Predictions of a model fitted to DFT for real and hypothetical materials (not first-principles results).

Calculations on Y3SiNi6Sn2 in #176 with ML-DFT-r2SCAN yield a ρ of 7.30 g/cc.